Compound	Symmetry	Method	Modulus of rigidity [GPa]
cubic Zr6Rh23	Fm-3m	ML-r2SCAN+rVV10	119